Surrogate-model predictions

1. cubic Nb3Pt(100) on tetragonal Ca3BN3(110): ML-estimated r2SCAN+rVV10 (remark: this method failed a lab check: work of separation) work of separation 2.34 J/m²
2. cubic Cu15Si4(100) on cubic TbTe(100): ML-estimated r2SCAN+rVV10 work of separation 1.52 J/m²
3. tetragonal Nb5Ge3(110) on cubic Nb(110): ML-estimated r2SCAN+rVV10 work of separation 4.04 J/m²
4. Fm-3m LaBi(100) on Fm-3m Ag(111): ML-estimated r2SCAN+rVV10 work of separation 1.27 J/m²
5. F-43m GaAs(111)B on P63mc PbI2(0001) [4H polytype]: ML-estimated r2SCAN+rVV10 work of separation 0.2 J/m²
6. cubic Mg2Ge(111) on cubic NaF(100): ML-estimated r2SCAN+rVV10 work of separation 0.52 J/m²
7. hexagonal Mo2GaC(0001) on TaN(10-11) (P-62m): ML-estimated r2SCAN+rVV10 work of separation 4.41 J/m²
8. P21/m ZrSe3(001) on P-1 HfZrO4(001) [baddeleyite (001)]: ML-estimated r2SCAN+rVV10 work of separation 0.39 J/m²